ML estimates (not first-principles results)

SrZnBr4 (#141) was studied in ML-hybrid DFT (HSE06), where its estimated lowest direct bandgap equals 4.97 eV.